Estimated by a model fitted to DFT

ML-estimated r²SCAN+rVV10 predicts that Fm-3m Pd(100) deposited on Fm-3m CaO(100) (remark: this method failed a lab check: work of separation) has a work of separation W_sep of 1.22 J/m².
ML-estimated r²SCAN+rVV10 predicts that I4/mcm CuAl2(211) on Fm-3m KCl(100) (remark: this method failed a lab check: work of separation) has a work of separation W_sep of 0.32 J/m².
ML-estimated r²SCAN+rVV10 gives R3m BaTiO₃(11-20) deposited on P6₃/mmc CuScO₂(11-22) a work of separation W_sep of 1.75 J/m².
ML-estimated r²SCAN+rVV10 gives C2/m Pt3Si(110) on Cmcm ZrSi(001) a work of separation W_sep of 3.83 J/m².
ML-estimated r²SCAN+rVV10 predicts that Fm-3m ThGe(100) deposited on P4/mmm FePt(001) has a work of separation W_sep of 3.48 J/m².
ML-estimated r²SCAN+rVV10 gives P6₃/mmc AuSn(10-10) deposited on P4/mmm TiAlN₂(001) [rock salt (100)] a work of separation W_sep of 1.37 J/m².
ML-estimated r²SCAN+rVV10 predicts that F-43m NiMnSb(111) deposited on R-3m PdCoO₂(01-15) has a work of separation W_sep of 3.89 J/m².
ML-estimated r²SCAN+rVV10 predicts that Pm-3n W(110) deposited on Pn-3m Cu₂O(110) (remark: this method failed a lab check: work of separation) has a work of separation W_sep of 4.03 J/m².
ML-estimated r²SCAN+rVV10 gives P6₃/mmc Pm(0001) deposited on Fm-3m NiSi₂(111) a work of separation W_sep of 3.57 J/m².
ML-estimated r²SCAN+rVV10 predicts that P6/mmm NbAu₂(10-11) deposited on Cmcm ScGe(111) has a work of separation W_sep of 2.56 J/m².
ML-estimated r²SCAN+rVV10 predicts that P21/c TaON(100) on R-3 ZnPdF6(01-12) has a work of separation W_sep of 1.36 J/m².
ML-estimated r²SCAN+rVV10 predicts that the Pb(111)/rhombohedral perovskite-structured LaAlO₃(11−20) interface (remark: this method failed a lab check: a work of adhesion's change between two substrates) has a work of separation W_sep of 0.48 J/m².
ML-estimated r²SCAN+rVV10 gives P-62m TaN(11-20) deposited on Cmc2₁ Al₄CO₄(010) (remark: this method failed a lab check: work of separation) a work of separation W_sep of 1.31 J/m².
ML-estimated r²SCAN+rVV10 predicts that Aem2 Ta₃S₂(010) deposited on Fd-3m Si(110) (remark: this method failed a lab check: work of separation) has a work of separation W_sep of 0.85 J/m².
ML-estimated r²SCAN+rVV10 predicts that C2/c CaAl4O7(100) on Pm-3m SrMnO3(111) has a work of separation W_sep of 1.86 J/m².
ML-estimated r²SCAN+rVV10 predicts that C2/m TaAs₂(20-1) deposited on Cmcm YSi(111) has a work of separation W_sep of 2.29 J/m².
ML-estimated r²SCAN+rVV10 predicts that Pm-3n V₃Ge(100) deposited on Pm-3m VRh₃(100) has a work of separation W_sep of 4.73 J/m².
ML-estimated r²SCAN+rVV10 predicts that Pm-3m CoGa(110) deposited on I4mm BaSrTi₂O₆(110) [perovskite (100)] (remark: this method failed a lab check: work of separation) has a work of separation W_sep of 1.48 J/m².
ML-estimated r²SCAN+rVV10 predicts that R-3m CdCl₂(0001) deposited on P-3m1 ZrS₂(0001) has a work of separation W_sep of 0.24 J/m².
ML-estimated r²SCAN+rVV10 predicts that Fm-3m Cu(111) deposited on Cc Cu₂SiSe₃(010) (remark: this method failed a lab check: work of separation) has a work of separation W_sep of 1.57 J/m².
ML-estimated r²SCAN+rVV10 gives R-3m Bi(01-12) deposited on R-3m RbPrSe₂(10-14) (remark: this method failed a lab check: work of separation) a work of separation W_sep of 0.48 J/m².
ML-estimated r²SCAN+rVV10 predicts that Pnnm Zr₂Se(010) deposited on Pnma NiSi(001) has a work of separation W_sep of 3.05 J/m².
ML-estimated r²SCAN+rVV10 predicts that Pm-3n Mo₃Si(100) deposited on Cmcm TiSi₂(010) has a work of separation W_sep of 4.74 J/m².
ML-estimated r²SCAN+rVV10 gives the Os(0001)/Sr-terminated orthorhombic perovskite-structured SrZrO₃(101) interface (remark: this method failed a lab check: a work of adhesion's change between two substrates) a work of separation W_sep of 0.92 J/m².
ML-estimated r²SCAN+rVV10 gives Fm-3m TiN(100) deposited on P6₃/mmc Ta₄AlC₃(0001) a work of separation W_sep of 2.75 J/m².
ML-estimated r²SCAN+rVV10 gives P4/mmm NbIr(100) deposited on R-3 BiI₃(0001) (remark: this method failed a lab check: work of separation) a work of separation W_sep of 1.25 J/m².
ML-estimated r²SCAN+rVV10 gives R-3 BiI₃(01-12) deposited on R-3m Sb₂Te₂Se(0001) a work of separation W_sep of 0.2 J/m².
ML-estimated r²SCAN+rVV10 gives P213 RhSi(111) on P-6m2 MoP(0001) a work of separation W_sep of 4.95 J/m².
ML-estimated r²SCAN+rVV10 gives P6₃/mmc Ti₃SiC₂(0001) deposited on Im-3m Nb(110) a work of separation W_sep of 4.79 J/m².
ML-estimated r²SCAN+rVV10 predicts that Pm-3m ScPt(110) deposited on Pnma LaScO₃(100) (remark: this method failed a lab check: work of separation) has a work of separation W_sep of 1.82 J/m².
ML-estimated r²SCAN+rVV10 predicts that P6/mmm YSi₂(10-10) deposited on Fd-3m CoCr₂O₄(110) (remark: this method failed a lab check: work of separation) has a work of separation W_sep of 1.59 J/m².
ML-estimated r²SCAN+rVV10 gives Im-3m V(111) deposited on P-3m1 SrMg₂As₂(0001) (remark: this method failed a lab check: work of separation) a work of separation W_sep of 2.53 J/m².